Estimates, from a fitted model

# ML-estimated Debye temperature [K]; ML-estimated bulk modulus B [gigapascals]; ML-estimated enthalpy of formation from the elements [eV/atom]; ML-estimated linear expansion coefficient [10⁻⁶/K]; ML-estimated Young's modulus [gigapascals]
barium copper lead sulfide BaCu2PbS4, 239 51 -0.8 12.1 58
Al6Zn intermetallic [#166], 415 77 -0.04 20.5 87
TiSnRh, 304 133 -0.67 9.2 129
Ru0.85Fe0.15 intermetallic, 513 290 0.03 7.9 430
iron silver mercury oxide Fe3Ag3Hg2O8, 242 113 -1.0 8.7 82
SrLiGa3N4, 500 129 -0.74 10.0 193
strontium palladium phosphide SrPd4P12, 384 110 -0.50 9.4 137
WCd [Pm-3m], 276 154 0.33 8.7 175
CuTe0.36Rh2Se3.64, 194 94 -0.44 9.8 67
Fe3Sr2BaAs3P, 274 59 -0.8 14.3 87
Zr(TeO4)2 [P213], 410 96 -1.8 -2.2 126
Co2EuIn2 intermetallic [#139], 216 60 -0.23 15.5 82
iron manganese aluminum boride Fe0.8Mn1.35Al5B2, 597 145 -0.29 12.6 226
barium nickel sulfide BaNi2S3 [#62], 285 51 -1.1 15.5 68
BaBi2Cd2, 153 36.8 -0.48 17.7 44.4
K4P4H7Bi2O18, 312 33.4 -1.9 21.5 48.4
praseodymium cobalt arsenide PrCoAs [#216], 277 97 -0.9 11.3 109
tin gold iodide Sn2AuI, 140 43.1 -0.21 18.3 40.1
Mg0.99Mn0.01O2H2 [#164], 574 41.0 -1.9 14.4 88
Nd2W intermetallic, 167 57 0.14 10.2 61
LuCoIn intermetallic, 249 91 -0.37 13.0 119
terbium oxide TbO3, 349 114 -2.5 13.2 133
KZnBi intermetallic [#129], 166 25.8 -0.36 27.1 34.4
yttrium oxide YO13, 259 16.4 -0.48 24.5 25.9
LiSmSn intermetallic, 284 55 -0.72 15.0 91
Ga3In6AlB3As13, 303 78 -0.20 6.2 98
NbCo1.8Hf0.2, 390 221 -0.22 9.3 263
DyAlNi9Rh intermetallic, 391 169 -0.34 11.5 207
Lu2Mg2As4Au3, 199 80 -0.72 12.8 79
platinum lead sulfide PtPbS [#198], 239 121 -0.49 10.4 122
scandium copper arsenide ScCuAs2, 278 93 -0.76 14.6 98
ReBr4, 124 13.4 -0.47 29.1 19.9